## Bi2SnAu3 (R-3m)
ML-r²SCAN+rVV10 results
incompressibility: 91 GPa

## SmHO (P4/nmm)
ML-r²SCAN results
effective mass of a hole (m*h): 0.74 m0